Machine-learning estimates, not calculations

When the C2/m Pt$_3$Si(11$\bar{1}$)/P4$_2$/mnm TiO$_2$(101) interface is calculated with ML-predicted r2SCAN+rVV10 (remark: this method failed a lab check: work of separation), the work of separation is 1.7 J/m².
When the Fm$\bar{3}$m Pt(111)/P4mm BaTiO$_3$(100) interface is calculated with ML-predicted r2SCAN+rVV10 (remark: this method failed a lab check: work of separation), the work of separation is 1.5 J/m².
We ran ML-predicted r2SCAN+rVV10 on Pd(001)/CaTiO$_3$(100) (remark: this method failed a lab check: a work of adhesion's change between two substrates) and found that its work of separation is 1.1 J/m².
We ran ML-predicted r2SCAN+rVV10 on the Pnnm OsP$_2$(101)/Pbca PdSe$_2$(001) interface and found that its work of separation is 1.3 J/m².
When the R32 Ni$_3$S$_2$(01$\bar{1}$2)/I4/mcm Ta$_2$B(001) interface is calculated with ML-predicted r2SCAN+rVV10, the work of separation is 3.9 J/m².
When the Pnma Pd$_3$B(001)/R$\bar{3}$c LaAlO$_3$(10$\bar{1}$4) interface is calculated with ML-predicted r2SCAN+rVV10 (remark: this method failed a lab check: work of separation), the work of separation is 1.7 J/m².
When P63/mmc Lu(0001) on R-3m RbYS2(11-20) is calculated with ML-predicted r2SCAN+rVV10 (remark: this method failed a lab check: work of separation), the work of separation is 1.3 J/m².
We ran ML-predicted r2SCAN+rVV10 on I41/amd YSi2(101) on P4/mmm TiAl(110) and found that its work of separation is 2.7 J/m².
When the Pm$\bar{3}$m TbZn(110)/Pm$\bar{3}$m TlBr(110) interface is calculated with ML-predicted r2SCAN+rVV10 (remark: this method failed a lab check: work of separation), the work of separation is 1.2 J/m².
When the P$\bar{3}$m1 Ta$_2$C(01$\bar{1}$1)/Fd$\bar{3}$m SrPd$_2$(110) interface is calculated with ML-predicted r2SCAN+rVV10, the work of separation is 2.9 J/m².
When P6/mmm ZrB2(0001) on Pm-3m ScPd3(100) is calculated with ML-predicted r2SCAN+rVV10, the work of separation is 4.8 J/m².
We ran ML-predicted r2SCAN+rVV10 on Pnma Co2Si(001) on P63/mmc Ti2AlN(10-10) and found that its work of separation is 2.3 J/m².
We ran ML-predicted r2SCAN+rVV10 on Zr(0001)/Ta-terminated tungsten carbide-structured TaN(0001) (remark: this method has passed no lab check, and failed one on pairs that react) and found that its work of separation is 4.6 J/m².
We ran ML-predicted r2SCAN+rVV10 on the Im$\bar{3}$m Na(110)/I$\bar{4}$ Ni$_3$P(100) interface and found that its work of separation is 1.6 J/m².
When K2PtCl4(100)/Ba2ZnSb2(110) is calculated with ML-predicted r2SCAN+rVV10, the work of separation is 0.5 J/m².
When Ce(001)/MgF$_2$(100) is calculated with ML-predicted r2SCAN+rVV10 (remark: this method failed a lab check: a work of adhesion's change between two substrates), the work of separation is 0.6 J/m².